This document contains no calculations or measurements, only machine-learned estimates of what each named method would give. Some random noise has been added.

ML-HSE06 puts the pair binding strength (energy by which the neutral pair lies below its separate neutral constituents) for an interstitial Hf atom and interstitial Sc side by side in MgO (Fm-3m) at 3.4 eV.
ML-r2SCAN+rVV10 | the Li(110)/ZnO(10-10) (wurtzite structure) interface after the addition of 3.0 atoms/nm² of C (remark: this method failed a lab check: a work of adhesion's change between two substrates) | impurity-modified work of separation | 1.9 J/m2
ML-r2SCAN | one Zn atom in an interstitial position placed at the TaGe2-on-Ge(110) interface (remark: an idealized interface) | dopant segregation energy (best interface site relative to the semiconductor interior, negative if the interface is preferred) | -2.35 eV
Next is Sn(100) bonded to α-MoB-type MoB(110) with 6.3 Zr atoms per square nanometre in between (remark: this method has passed no lab check, and failed one on pairs that react), where ML-r2SCAN+rVV10 puts the work of separation (relaxed separated slabs minus the joined interface, per unit area, with the impurity on its preferred side) at about 2.9 J/m².
The complex binding energy (sum of the two neutral formation energies minus that of the neutral pair) for the first-neighbour pair formed by the N interstitial and Se at a site normally held by N in bulk hexagonal BN, according to ML-HSE06, is about 5.2 eV.
The predicted relaxed separation work (lower of the values for leaving the impurity on the film or on the substrate) for Ca(111) in contact with Al-ended 211 MAX-type Ti2AlC(0001) across an interface containing 8.3 atoms/nm² of Mg (remark: not checked against measurements), using ML-r2SCAN, is about 1.3 J/m².
ML-r2SCAN interface segregation energy for the Na_i defect at an interface site in the amorphous PrYO3/Ge(001) stack (remark: an idealized interface; a learned potential made the glass): about -1.6 eV.
For a system consisting of the Sc_i defect at the interface between Hf5Ge3 and SiGe(110) (remark: an idealized interface), the ML-r2SCAN segregation energy (minimum dopant energy over interface sites minus its energy within the semiconductor) is -1.9 eV.
If you need the total binding energy (fully separated minus clustered, neutral charge states throughout) for a cluster of two Se and one Ga substituted next to a vacancy in Si (Fd-3m), ML-HSE06 gives 7.09 eV.
At the ML-r2SCAN level, the interface segregation energy for an interstitial Zn atom at the junction of Sr (fcc) and Si(111) (remark: an idealized interface) is -2.8 eV.
What does ML-HSE06 give for the binding energy (energy released when two neutral defects form a neutral pair) of a complex of the C_Ge substitutional defect and Cu occupying one Si site at nearest-neighbour separation in SiGe, ordered as zinc blende (the real alloy is random)? about 0.65 eV.
For the pair dissociation energy (energy needed to split the neutral pair into isolated neutral defects) of Si on the Ga sublattice next to N substituting for Sb in zinc-blende GaSb, ML-HSE06 yields 0.23 eV.
The predicted pair dissociation energy (energy needed to split the neutral pair into isolated neutral defects) for S occupying one Se site directly beside Ru substituting for W in monolayer WSe2, using ML-HSE06, is about 0.3 eV.
At the ML-HSE06 level, the total neutral-cluster binding energy for a vacancy decorated with three Be and one Te on adjacent substitutional sites in Ge is 4.7 eV.
Within ML-r2SCAN, the segregation energy (dopant energy at the best interface site minus that inside the semiconductor) for B on the Si sublattice at the junction of Rh2Ge and Si(001) (remark: an idealized interface) comes to -0.6 eV.
Property: trap binding energy (last interstitial only, all species neutral, positive if trapped); system: an extra S atom between lattice sites trapped by a dopant-vacancy complex of composition B3V in silicon; ML-HSE06 value: 5.82 eV.
